Estimated by a model fitted to DFT

- monoclinic HfO2, Lu_Hf-O_i pair: ML-estimated HSE06 (remark: shallow levels aren't counted) thermodynamic charge transition level (0/-1) from the valence band 1.22 eV